ML-r²SCAN predicts that Au2AlSn2 in R3, rhombohedral has a Drude plasma energy (maximum over directions) of 5.04 eV.
ML-HSE06 predicts that MgCeF6 in R-3, rhombohedral has a predicted direct gap Eg,dir with spin-orbit coupling included of 5.08 eV.
ML-r²SCAN+rVV10 and r²SCAN predicts that Lu2GeSe4 in Fd-3m, cubic has a hole-polaron binding energy Eb of 19.4 meV.
ML-r²SCAN predicts that AgPd in Pmma has a percentage of solar radiation absorbed by an opaque slab of 37.0 %.